Surrogate-model predictions

1. 4H-SiC in #186, titanium-beryllium pair (Ti_Si–Be_i): ML-estimated hybrid DFT (HSE06) binding energy of the complex (E_F at midgap, isolated defects minus complex) 0.77 eV
2. GaN, iron-selenium pair (FeGa–SeN): ML-hybrid DFT (HSE06) binding energy of the complex ((Fe_Ga–Se_N)⁺ from Fe_Ga⁰ + Se_N⁺, isolated defects minus complex) 0.14 eV
3. Si, arsenic on a lattice site adjacent to vanadium in an interstitial position: ML-hybrid DFT (HSE06) binding energy of the complex (neutral pair from neutral constituents, isolated defects minus complex) 0.49 eV
4. monoclinic HfO2 in P21/c, Se on O's site next to Y on Hf's site: ML-hybrid DFT (HSE06) binding energy of the complex ((Se_O–Y_Hf)³⁺ from Se_O⁴⁺ + Y_Hf⁻, isolated defects minus complex) 1.25 eV